Machine-learning estimates, not calculations

## monoclinic HfO2, interstitial N with Se occupying one O site as its nearest neighbour
ML-HSE06 results
binding energy of the +5 complex: -0.33 eV

## α-quartz SiO2 (P3221), As on O's site next to interstitial O
ML-predicted HSE06 results
binding energy (positive if they attract) (Fermi level at the valence band's top): 4.05 eV

## bixbyite In2O3, nearest-neighbour pair of Cu substituting for In and the Zn_In substitutional defect
estimated HSE06 results
energy lowering upon pairing, Cu_In(0) + Zn_In(-1) → Cu_In–Zn_In(-1): 0.44 eV

## β-Si3N4, Be on Si's site next to a vacancy of N
ML-HSE06 results
remark: shallow levels aren't counted
-1/-2 level, VBM-referenced: 4.85 eV

## h-BN, nearest-neighbor pair of a V_N vacancy and W substituting for B
ML-HSE06 results
binding energy with the Fermi level at the valence band's top: -0.25 eV

## wurtzite GaN (P63mc), complex of C at a N site and substitutional Cl on the N sublattice
surrogate HSE06 results
pair binding energy for a Fermi level at the valence band's top: -0.12 eV

## TiO2 (I41/amd), Re(Ti) diffusing via V(Ti) in the -1 charge state, anatase
estimated HSE06 results
kinetic barrier to long-range diffusion: 2.87 eV

## 4H-SiC, nearest-neighbor pair of a Co atom at an interstitial site and F on the C site
ML-estimated HSE06 results
remark: shallow levels aren't counted
transition level for 0/-1 relative to the VBM: 3.02 eV

## β-Ga2O3, first-neighbour pair formed by a single C interstitial and Li substituting for Ga
ML-HSE06 results
fixed-charge binding energy for Li_Ga(-1) + C_i(+2) → Li_Ga–C_i(+1): 2.65 eV

## alpha-Ge, complex of a single Ge interstitial and Pd occupying one Ge site at nearest-neighbour separation
ML-predicted HSE06 results
remark: shallow levels aren't counted
position of the 0/-1 level above the VBM: 0.73 eV

## wurtzite AlN, complex of Al at a N site and substitutional Sc on the Al sublattice
surrogate HSE06 results
energy released by the reaction Al_N(+5) + Sc_Al(0) → Al_N–Sc_Al(+5): 0.86 eV

## rutile SnO2 (P42/mnm), Mg substituting for Sn directly beside the Be_Sn substitutional defect
estimated HSE06 results
remark: shallow levels aren't counted
-2/-3 transition level relative to the CBM (downward): 0.68 eV